Values estimated by a neural network (not first-principles results).

Calculations on a-Al22.2Hf12.2Si10.9O5.5N49.3 with ML-r²SCAN+rVV10 (remark: a learned potential made the glass) yield a Young modulus of 206 GPa.
With ML-r²SCAN, we obtain for a (10-12) slab of NbPtZn intermetallic (P6_3/mmc, #194) a specific surface energy of 1.91 J/m^2.
Calculations on RbTl3SnF8 (P-3m1) with ML-r²SCAN yield an estimated Eg of 4.44 eV.
Calculations on cesium rubidium beryllium antimonide (Cs2Rb2BeSb2) (R-3m, #166) (at 300 kelvin) with ML-r²SCAN+rVV10 yield an isotopically pure lattice thermal conductivity of 0.62 W/m-K.
With ML-PBEsol + spin-orbit coupling, we obtain for palladium potassium sulfide (Pd3K2S2) (Cmm2, #35) a ρ(300 K) of 76 μΩ cm.
Calculations on a (010) slab of barium scandium niobium oxide (Ba2ScNbO6) (P2_1/c, #14) (from the bulk band edges) with ML-HSE06 yield an E_vac − E_VBM of 7.08 eV.
With ML-r²SCAN+rVV10, we obtain for the neutral oxygen vacancy (VO) in PZO (PbZrO3) (P4_1, #76) (O-rich) an E_f of 5.10 eV.
Calculations on silver tin indium selenide (AgSn2InSe4) (I-4, #82) with ML-r²SCAN+rVV10 yield an incompressibility of 35.9 GPa.
With ML-HSE06, we obtain for mercury zinc iodide (HgZnI2) (I-4m2, #119) an estimated Eg of 2.82 eV.
Calculations on Mo-Al-Cu metallic glass (23 at.% Al and 22 at.% Cu, balance Mo) with ML-r²SCAN (remark: a learned potential made the glass; the modulus is about 15% above a fully relaxed glass's) yield a Young modulus of 153 GPa.
With ML-r²SCAN+rVV10 with HSE06 band edges, we obtain for the K(110)–polar orthorhombic hafnia-structured ZrO2(110) interface an n-type Schottky barrier height of 1.02 eV.
With ML-DD-RSH-CAM, we obtain for interstitial H in AcCl3 (P63/m) (remark: further charges may be stable) a (0/+) thermodynamic transition level above the valence band edge of 5.02 eV.